| formula | symmetry | theory | result |
|---|---|---|---|
| NbVZnNiAs2O12 | P2/c | ML-DFT-r2SCAN | bulk modulus 173 GPa |
| Ti3YBa2O8 | P4/mmm, tetragonal | ML-DFT-HSE06 | predicted band gap 0.00 eV |